ML-HSE06+SOC predicts that the junction between In₀.₅Al₀.₅As₀.₁₂₅P₀.₈₇₅ and Al₀.₅Ga₀.₅As₀.₄₃₇₅P₀.₅₆₂₅, (001) orientation, at the in-plane lattice constant of GaAs (remark: this method failed a lab check) has a barrier height for holes going from In₀.₅Al₀.₅As₀.₁₂₅P₀.₈₇₅ to Al₀.₅Ga₀.₅As₀.₄₃₇₅P₀.₅₆₂₅ of -0.2 eV. ML-HSE06+SOC gives the junction between MgS₀.₁₈₇₅Se₀.₈₁₂₅ and Hg₀.₂₅Zn₀.₂₅Mg₀.₅Se, (001) orientation, at the in-plane lattice constant of GaSb (remark: this method failed a lab check) a barrier height for holes going from MgS₀.₁₈₇₅Se₀.₈₁₂₅ to Hg₀.₂₅Zn₀.₂₅Mg₀.₅Se of -0.7 eV. ML-HSE06+SOC gives the junction between In₀.₁₈₇₅Al₀.₈₁₂₅As₀.₈₁₂₅P₀.₁₈₇₅ and In₀.₄₃₇₅Al₀.₅₆₂₅P₀.₄₃₇₅Sb₀.₅₆₂₅, (001) orientation, at the in-plane lattice constant of GaSb (remark: this method failed a lab check) a barrier height for holes going from In₀.₁₈₇₅Al₀.₈₁₂₅As₀.₈₁₂₅P₀.₁₈₇₅ to In₀.₄₃₇₅Al₀.₅₆₂₅P₀.₄₃₇₅Sb₀.₅₆₂₅ of -0.3 eV. ML-HSE06+SOC gives the junction between In₀.₉₃₇₅Al₀.₀₆₂₅As₀.₉₃₇₅Sb₀.₀₆₂₅ and InAs₀.₅₆₂₅P₀.₄₃₇₅, (001) orientation, at the in-plane lattice constant of InP (remark: this method failed a lab check) a barrier height for holes going from In₀.₉₃₇₅Al₀.₀₆₂₅As₀.₉₃₇₅Sb₀.₀₆₂₅ to InAs₀.₅₆₂₅P₀.₄₃₇₅ of 0.3 eV. ML-HSE06+SOC predicts that the junction between Si₀.₉₃₇₅Ge₀.₀₆₂₅ and Si₀.₃₇₅Ge₀.₆₂₅, (001) orientation, at the in-plane lattice constant of Si₀.₆₂₅Ge₀.₃₇₅ (remark: this method failed a lab check) has a barrier height for holes going from Si₀.₉₃₇₅Ge₀.₀₆₂₅ to Si₀.₃₇₅Ge₀.₆₂₅ of -0.4 eV. ML-HSE06+SOC predicts that ZnO/Mg0.125Cd0.0625Hg0.8125O on ZnO(0001) (remark: this method failed a lab check) has a barrier height for holes going from ZnO to Mg₀.₁₂₅Cd₀.₀₆₂₅Hg₀.₈₁₂₅O of -0.3 eV. ML-HSE06+SOC gives the junction between In₀.₁₈₇₅Al₀.₇₅Ga₀.₀₆₂₅As and Zn₀.₆₈₇₅Mg₀.₃₁₂₅Se₀.₅₆₂₅Te₀.₄₃₇₅, (001) orientation, at the in-plane lattice constant of Hg₀.₄₃₇₅Cd₀.₅₆₂₅S (remark: this method failed a lab check) a barrier height for holes going from In₀.₁₈₇₅Al₀.₇₅Ga₀.₀₆₂₅As to Zn₀.₆₈₇₅Mg₀.₃₁₂₅Se₀.₅₆₂₅Te₀.₄₃₇₅ of 0.3 eV. ML-HSE06+SOC gives the junction between GaAs₀.₅Sb₀.₅ and In₀.₈₁₂₅Ga₀.₁₈₇₅P, (001) orientation, at the in-plane lattice constant of InP (remark: this method failed a lab check) a barrier height for holes going from GaAs₀.₅Sb₀.₅ to In₀.₈₁₂₅Ga₀.₁₈₇₅P of 0.7 eV. ML-HSE06+SOC gives the junction between ZnTe and InAs₀.₇₅P₀.₂₅, (001) orientation, at the in-plane lattice constant of GaSb (remark: this method failed a lab check) a barrier height for holes going from ZnTe to InAs₀.₇₅P₀.₂₅ of 0.0 eV. ML-HSE06+SOC gives the junction between In₀.₁₈₇₅Al₀.₀₆₂₅Ga₀.₇₅As and Al₀.₉₃₇₅Ga₀.₀₆₂₅As₀.₅₆₂₅P₀.₄₃₇₅, (110) orientation, at the in-plane lattice constant of Ge (remark: this method failed a lab check) a barrier height for holes going from In₀.₁₈₇₅Al₀.₀₆₂₅Ga₀.₇₅As to Al₀.₉₃₇₅Ga₀.₀₆₂₅As₀.₅₆₂₅P₀.₄₃₇₅ of 0.8 eV. ML-HSE06+SOC predicts that the junction between ZnTe and AlAs, (001) orientation, at the in-plane lattice constant of InP (remark: this method failed a lab check) has a barrier height for holes going from ZnTe to AlAs of 0.5 eV. ML-HSE06+SOC predicts that the junction between In₀.₆₈₇₅Ga₀.₃₁₂₅As and In₀.₅Al₀.₅As, (001) orientation, at the in-plane lattice constant of In₀.₆₂₅Al₀.₃₇₅As (remark: this method failed a lab check) has a barrier height for holes going from In₀.₆₈₇₅Ga₀.₃₁₂₅As to In₀.₅Al₀.₅As of 0.3 eV. ML-HSE06+SOC predicts that the junction between In₀.₅₆₂₅Al₀.₄₃₇₅As₀.₉₃₇₅P₀.₀₆₂₅ and In₀.₃₁₂₅Al₀.₆₈₇₅As, (001) orientation, at the in-plane lattice constant of InP (remark: this method failed a lab check) has a barrier height for holes going from In₀.₅₆₂₅Al₀.₄₃₇₅As₀.₉₃₇₅P₀.₀₆₂₅ to In₀.₃₁₂₅Al₀.₆₈₇₅As of 0.0 eV. ML-HSE06+SOC gives the junction between In₀.₃₁₂₅Ga₀.₆₈₇₅As₀.₈₇₅Sb₀.₁₂₅ and Ge, (001) orientation, at the in-plane lattice constant of InP (remark: this method failed a lab check) a barrier height for holes going from In₀.₃₁₂₅Ga₀.₆₈₇₅As₀.₈₇₅Sb₀.₁₂₅ to Ge of -0.5 eV. ML-HSE06+SOC gives the junction between In₀.₃₁₂₅Al₀.₆₈₇₅N and Al₀.₃₁₂₅Ga₀.₆₈₇₅N, (0001) orientation, at the in-plane lattice constant of AlN (remark: this method failed a lab check) a barrier height for holes going from In₀.₃₁₂₅Al₀.₆₈₇₅N to Al₀.₃₁₂₅Ga₀.₆₈₇₅N of 0.3 eV. ML-HSE06+SOC predicts that the junction between CdSe and In₀.₆₈₇₅Ga₀.₃₁₂₅P, (001) orientation, at the in-plane lattice constant of ZnTe (remark: this method failed a lab check) has a barrier height for holes going from CdSe to In₀.₆₈₇₅Ga₀.₃₁₂₅P of -0.6 eV. ML-HSE06+SOC gives the junction between Hg₀.₀₆₂₅Zn₀.₅Cd₀.₄₃₇₅Se and Al₀.₆₂₅Ga₀.₃₇₅As₀.₇₅Sb₀.₂₅, (001) orientation, at the in-plane lattice constant of InP (remark: this method failed a lab check) a barrier height for holes going from Hg₀.₀₆₂₅Zn₀.₅Cd₀.₄₃₇₅Se to Al₀.₆₂₅Ga₀.₃₇₅As₀.₇₅Sb₀.₂₅ of -0.9 eV. ML-HSE06+SOC gives the junction between CdSe and CdS₀.₆₂₅Te₀.₃₇₅, (001) orientation, at the in-plane lattice constant of GaSb (remark: this method failed a lab check) a barrier height for holes going from CdSe to CdS₀.₆₂₅Te₀.₃₇₅ of -0.3 eV. ML-HSE06+SOC predicts that the junction between Zn₀.₆₈₇₅Cd₀.₃₁₂₅Se and ZnS₀.₀₆₂₅Se₀.₄₃₇₅Te₀.₅, (001) orientation, at the in-plane lattice constant of Zn₀.₈₇₅Cd₀.₁₂₅Se (remark: this method failed a lab check) has a barrier height for holes going from Zn₀.₆₈₇₅Cd₀.₃₁₂₅Se to ZnS₀.₀₆₂₅Se₀.₄₃₇₅Te₀.₅ of -0.6 eV. ML-HSE06+SOC gives the junction between Si₀.₈₇₅Sn₀.₁₂₅ and Si₀.₅₉₃₇₅Ge₀.₃₁₂₅Sn₀.₀₉₃₇₅, (001) orientation, at the in-plane lattice constant of Ge (remark: this method failed a lab check) a barrier height for holes going from Si₀.₈₇₅Sn₀.₁₂₅ to Si₀.₅₉₃₇₅Ge₀.₃₁₂₅Sn₀.₀₉₃₇₅ of -0.1 eV. ML-HSE06+SOC predicts that the junction between ZnTe and Al₀.₆₂₅Ga₀.₃₇₅As₀.₃₁₂₅Sb₀.₆₈₇₅, (001) orientation, at the in-plane lattice constant of ZnTe (remark: this method failed a lab check) has a barrier height for holes going from ZnTe to Al₀.₆₂₅Ga₀.₃₇₅As₀.₃₁₂₅Sb₀.₆₈₇₅ of -0.4 eV. ML-HSE06+SOC gives the junction between In₀.₄₃₇₅Ga₀.₅₆₂₅As₀.₃₁₂₅P₀.₆₈₇₅ and Al₀.₁₂₅Ga₀.₈₇₅As, (001) orientation, at the in-plane lattice constant of GaAs₀.₅P₀.₅ (remark: this method failed a lab check) a barrier height for holes going from In₀.₄₃₇₅Ga₀.₅₆₂₅As₀.₃₁₂₅P₀.₆₈₇₅ to Al₀.₁₂₅Ga₀.₈₇₅As of -0.2 eV. ML-HSE06+SOC predicts that Al0.75Ga0.25As/Al0.125Ga0.875As0.9375Sb0.0625 on Si0.59Ge0.41(001) (remark: this method failed a lab check) has a barrier height for holes going from Al₀.₇₅Ga₀.₂₅As to Al₀.₁₂₅Ga₀.₈₇₅As₀.₉₃₇₅Sb₀.₀₆₂₅ of -0.5 eV. ML-HSE06+SOC predicts that the junction between CdTe and Cd₀.₆₂₅Mg₀.₃₇₅Te, (001) orientation, at the in-plane lattice constant of Zn₀.₁₂₅Cd₀.₈₇₅Te (remark: this method failed a lab check) has a barrier height for holes going from CdTe to Cd₀.₆₂₅Mg₀.₃₇₅Te of 0.3 eV. ML-HSE06+SOC predicts that the junction between In₀.₂₅Ga₀.₇₅As₀.₆₈₇₅Sb₀.₃₁₂₅ and CdSe, (001) orientation, at the in-plane lattice constant of ZnTe (remark: this method failed a lab check) has a barrier height for holes going from In₀.₂₅Ga₀.₇₅As₀.₆₈₇₅Sb₀.₃₁₂₅ to CdSe of 1.2 eV. ML-HSE06+SOC predicts that the junction between Al₀.₁₂₅Ga₀.₈₇₅As₀.₄₃₇₅Sb₀.₅₆₂₅ and In₀.₄₃₇₅Al₀.₅₆₂₅As₀.₅₆₂₅Sb₀.₄₃₇₅, (001) orientation, at the in-plane lattice constant of InP (remark: this method failed a lab check) has a barrier height for holes going from Al₀.₁₂₅Ga₀.₈₇₅As₀.₄₃₇₅Sb₀.₅₆₂₅ to In₀.₄₃₇₅Al₀.₅₆₂₅As₀.₅₆₂₅Sb₀.₄₃₇₅ of 0.2 eV. ML-HSE06+SOC predicts that Al0.125Ga0.875As0.375P0.625/GaP on GaP(110) (remark: this method failed a lab check) has a barrier height for holes going from Al₀.₁₂₅Ga₀.₈₇₅As₀.₃₇₅P₀.₆₂₅ to GaP of 0.3 eV. ML-HSE06+SOC gives the junction between In₀.₁₂₅Ga₀.₈₇₅As₀.₈₇₅Sb₀.₁₂₅ and InP, (001) orientation, at the in-plane lattice constant of InP (remark: this method failed a lab check) a barrier height for holes going from In₀.₁₂₅Ga₀.₈₇₅As₀.₈₇₅Sb₀.₁₂₅ to InP of 0.7 eV. ML-HSE06+SOC predicts that the junction between In₀.₈₁₂₅Ga₀.₁₈₇₅As and Ga₀.₈₁₂₅Al₀.₁₈₇₅Sb, (001) orientation, at the in-plane lattice constant of Zn₀.₆₈₇₅Cd₀.₃₁₂₅Se (remark: this method failed a lab check) has a barrier height for holes going from In₀.₈₁₂₅Ga₀.₁₈₇₅As to Ga₀.₈₁₂₅Al₀.₁₈₇₅Sb of -0.7 eV. ML-HSE06+SOC gives the junction between Ge and Hg₀.₁₂₅Mg₀.₈₇₅S, (001) orientation, at the in-plane lattice constant of Ge (remark: this method failed a lab check) a barrier height for holes going from Ge to Hg₀.₁₂₅Mg₀.₈₇₅S of 2.4 eV. ML-HSE06+SOC predicts that the junction between AlAs₀.₈₇₅P₀.₁₂₅ and In₀.₁₈₇₅Al₀.₈₁₂₅P, (001) orientation, at the in-plane lattice constant of In₀.₂₅Ga₀.₇₅P (remark: this method failed a lab check) has a barrier height for holes going from AlAs₀.₈₇₅P₀.₁₂₅ to In₀.₁₈₇₅Al₀.₈₁₂₅P of 0.4 eV. ML-HSE06+SOC gives the junction between MgSe and AlAs₀.₄₃₇₅P₀.₃₁₂₅Sb₀.₂₅, (001) orientation, at the in-plane lattice constant of Ge (remark: this method failed a lab check) a barrier height for holes going from MgSe to AlAs₀.₄₃₇₅P₀.₃₁₂₅Sb₀.₂₅ of -1.8 eV.